Q: What does ML-r2SCAN meta-GGA give for the barium magnesium sulfide BaMg<sub>2</sub>S<sub>3</sub> [Cmcm]?
A: The predicted band gap is 2.73 eV.

Q: What does ML-r2SCAN+rVV10 give for the monolayer SnS/Mg (10-10) interface?
A: The unrelaxed work of separation is 0.66 J/m².

Q: What does ML-DD-RSH-CAM with spin-orbit coupling give for Cs<sub>2</sub>PbTe<sub>2</sub>O<sub>6</sub> [R-3m]?
A: The predicted band gap is 5.10 eV.

Q: What does ML-r2SCAN with HSE06 band edges give for the interface between TiRu and ZnTe (001) (remark: this method failed a lab check)?
A: The electron barrier is 1.30 eV.

Q: What does ML-r2SCAN+U give for a neutral vacancy on the Se sublattice in NiCrO<sub>7</sub>Se [P2<sub>1</sub>] (Se-rich)?
A: The formation energy is 5.95 eV.

Task: estimate the ML-r2SCAN meta-GGA result for Ca2Rh6B [Fm-3m].
Answer: bulk modulus 161 GPa

Task: estimate the ML-r2SCAN meta-GGA result for the rubidium gallium telluride Rb<sub>6</sub>GaTe<sub>2</sub> [I4mm].
Answer: predicted band gap 0.00 eV

Task: estimate the ML-r2SCAN+rVV10 with HSE06 band edges result for a Pt<sub>2</sub>Si (101) contact to HfS<sub>2</sub> (0001) (remark: this method failed a lab check).
Answer: electron barrier 0.30 eV

Q: What does ML-r2SCAN meta-GGA give for the (100) surface of CsGaF4 [Pbcm]?
A: The ionization energy is 7.53 eV.

Task: estimate the ML-r2SCAN meta-GGA result for a-(SiO<sub>2</sub>)<sub>0.715</sub>(Y<sub>2</sub>O<sub>3</sub>)<sub>0.212</sub>(TiO<sub>2</sub>)<sub>0.073</sub> (remark: a learned potential made the glass).
Answer: predicted gap with tail states 3.59 eV

Q: What does ML-r2SCAN+rVV10 with HSE06 band edges give for K<sub>2</sub>Pt (110) on top of Y<sub>2</sub>GeO<sub>5</sub> (20-1)?
A: The valence offset (film less substrate) is 2.85 eV.

Q: What does ML-r2SCAN meta-GGA give for a-Al<sub>2</sub>O<sub>3</sub> covered by Pt<sub>3</sub>Y, with 2 O/nm² at the interface (remark: a learned potential made the glass)?
A: The unrelaxed work of separation is 2.60 J/m².

Q: What does ML-HSE06 on a learned potential's paths give for Te migration by the vacancy mechanism in Pb3TeO4I2 [Amm2] (charge: 1, path: the easiest)?
A: The migration barrier is 1.89 eV.

Q: What does ML-r2SCAN+rVV10 give for the Ge–Zn exchange defect in Zn<sub>6</sub>Ge<sub>2</sub>PS<sub>3</sub> [C2/m] (charge: 0)?
A: The energy to exchange two nearby atoms is 0.82 eV.

Q: What does ML-r2SCAN meta-GGA give for a-HfO<sub>2</sub> covered by crystalline SrC, with 4.5 O/nm² at the interface (remark: a learned potential made the glass)?
A: The unrelaxed work of separation is 2.90 J/m².

Task: estimate the ML-r2SCAN meta-GGA result for BaLaBW2O8 [P-1].
Answer: predicted band gap 0.92 eV